- Sr6ZnHg3Se10 in #6: ML-HSE06 predicted band gap 1.60 eV
- largely disordered Au3Ca deposited on alumina: ML-r2SCAN (remark: a learned potential made the glass) unrelaxed interfacial separation energy per unit area 1.83 J/m²
- Ga7BP8 in #216, vacant P site, defect formation energy minimized over growth conditions: ML-r²SCAN with HSE06 band edges (remark: further charges may be stable) E_form (EF at midgap) 2.55 eV
- La3Co2Ga4 in #12: ML-r2SCAN predicted band gap 0.00 eV
- La4Tl3Cu3Te8Pb2 in P63/mmc, Cu and Tl on each other's sites, charge: 0: ML-r2SCAN ΔE for site exchange of a nearby atom pair 1.65 eV
- TaSiPt3 in #72: ML-r2SCAN enthalpy of formation -0.68 eV atom⁻¹
- Sc3Co13 in #221: ML-r2SCAN bulk modulus 155 GPa
- junction between LaAl0.5Lu0.5O3 and sodium antimonate on a (001) Ca0.5Pb0.5Zr0.5Ge0.5O3 substrate: an ML model of a dielectric-dependent hybrid + SOC (remark: this method failed a lab check) conduction band discontinuity ΔEc (positive if higher in NaSbO3) -4.04 eV
- La6FeSn2S14 in #143, Cr substitutional on Fe: ML-DD-RSH-CAM (remark: further charges may be stable) (0/-1) acceptor level above the valence band 2.43 eV
- Ti3RhIr2InAl2 in #38: ML-r2SCAN bulk modulus 179 GPa
- wurtz-stannite AgCd2GaS4, Ag vacancy hopping, ion charge: 1, path: the easiest: ML-r²SCAN on a learned potential's paths migration energy 1.19 eV
- MnFe2O4 in P42/mbc, neutral O vacancy, O-rich: ML-r²SCAN+U defect formation energy 4.38 eV
- CoAsP in #15: ML-HSE06 predicted band gap 0.66 eV
- solid solution of selenium in aluminum at a temperature of 450 K: ML-r2SCAN Gibbs free energy of grain boundary segregation -0.93 eV
- SnGe7Pt4 in #119: ML-r2SCAN (remark: without LO-TO splitting) top zone-centre optical mode 236 cm-1
- cubic calcium fluoride (111) with a L12 VRh3 (110) overlayer: ML-r²SCAN+rVV10 with HSE06 band edges (remark: this method failed a lab check) n-type Schottky barrier height 2.98 eV